Learned estimates of DFT results for real and hypothetical materials (not simulated directly):

triclinic ZnSc2CrO6 (P1, #1) / ML-r2SCAN+U and PBEsol+U / highest infrared intensity among the vibrational modes 1712 km/mol
BiGaTe3 (Ama2) / ML-r2SCAN+rVV10 and r2SCAN / highest infrared intensity among the vibrational modes 286 km/mol
tetragonal Ra4Sn3O10 (I4/mmm, #139) / ML-r2SCAN / highest infrared intensity among the vibrational modes 3938 km/mol
trigonal LaMnVO6 (P312, #149) / ML-r2SCAN+U and HSE06 / highest infrared intensity among the vibrational modes 4088 km/mol
monoclinic Na9Li6Ta3Al2S16 (P21, #4) / ML-r2SCAN / highest infrared intensity among the vibrational modes 965 km/mol
triclinic barium hexafluoroantimonate (BaSb2F12) (P-1, #2) / ML-r2SCAN+rVV10 and r2SCAN / highest infrared intensity among the vibrational modes 423 km/mol
monoclinic LaSbO3 (C2/c, #15) / ML-r2SCAN / highest infrared intensity among the vibrational modes 741 km/mol
orthorhombic CsKAgPO4 (Pnma, #62) / ML-r2SCAN and HSE06 / highest infrared intensity among the vibrational modes 955 km/mol
triclinic K4Pr2Te5S4 (P1, #1) / ML-r2SCAN+rVV10 and r2SCAN / highest infrared intensity among the vibrational modes 654 km/mol
Bi4Te5Se (Cm) / ML-r2SCAN+rVV10 and r2SCAN / highest infrared intensity among the vibrational modes 1631 km/mol
orthorhombic KHoGeS4 (P212121, #19) / ML-r2SCAN+rVV10 and r2SCAN / highest infrared intensity among the vibrational modes 321 km/mol
orthorhombic FeGaCl5 (Immm, #71) / ML-r2SCAN+U and HSE06 / highest infrared intensity among the vibrational modes 349 km/mol
orthorhombic BCrO4F (Imm2, #44) / ML-r2SCAN / highest infrared intensity among the vibrational modes 2619 km/mol
GeOCl2 (Pnna) / ML-r2SCAN+rVV10 and r2SCAN / highest infrared intensity among the vibrational modes 344 km/mol
triclinic Mg4Zn5Cd2Te11 (P-1, #2) / ML-r2SCAN+rVV10 and r2SCAN / highest infrared intensity among the vibrational modes 556 km/mol
monoclinic Ce3InFe2N7 (P2/m, #10) / ML-r2SCAN / highest infrared intensity among the vibrational modes 4765 km/mol
trigonal YSiSe3 (P-31m, #162) / ML-r2SCAN+rVV10 and r2SCAN / highest infrared intensity among the vibrational modes 700 km/mol
monoclinic Na3Sr2PaS6 (C2/m, #12) / ML-r2SCAN+rVV10 and r2SCAN / highest infrared intensity among the vibrational modes 1128 km/mol
triclinic Na2TiSi6O15 (P-1, #2) / ML-r2SCAN / highest infrared intensity among the vibrational modes 3257 km/mol
monoclinic Sr2ScAlS5 (C2/c, #15) / ML-r2SCAN / highest infrared intensity among the vibrational modes 681 km/mol
monoclinic BiRh3S6 (P21/m, #11) / ML-r2SCAN+rVV10 and r2SCAN / highest infrared intensity among the vibrational modes 332 km/mol
cubic NiPt(CS)6 (Fm-3m, #225) / ML-r2SCAN and HSE06 / highest infrared intensity among the vibrational modes 402 km/mol
trigonal LaGd2Ge2O8 (P-3, #147) / ML-r2SCAN / highest infrared intensity among the vibrational modes 2450 km/mol
monoclinic SrMn(SO3)2 (P21/c, #14) / ML-r2SCAN+U and HSE06 / highest infrared intensity among the vibrational modes 1110 km/mol
orthorhombic Ge3O3N2 (Cmcm, #63) / ML-r2SCAN / highest infrared intensity among the vibrational modes 1774 km/mol
trigonal SrIrTeO6 (P312, #149) / ML-r2SCAN and HSE06 / highest infrared intensity among the vibrational modes 2520 km/mol
monoclinic GaCo2B2SeF15 (C2/c, #15) / ML-r2SCAN+U and HSE06 / highest infrared intensity among the vibrational modes 1443 km/mol
tetragonal strontium hydride chloride (SrHCl) (P4/nmm, #129) / ML-r2SCAN / highest infrared intensity among the vibrational modes 2126 km/mol
monoclinic Hg2Ti4O9F2 (C2/m, #12) / ML-r2SCAN / highest infrared intensity among the vibrational modes 5254 km/mol
SbAs7O20 (P1) / ML-r2SCAN / highest infrared intensity among the vibrational modes 2223 km/mol
monoclinic neodymium phosphate (NdPO4) (C2/c, #15) / ML-r2SCAN / highest infrared intensity among the vibrational modes 1270 km/mol
tetragonal Ca3Hf2O7 (I4/mmm, #139) / ML-r2SCAN / highest infrared intensity among the vibrational modes 3189 km/mol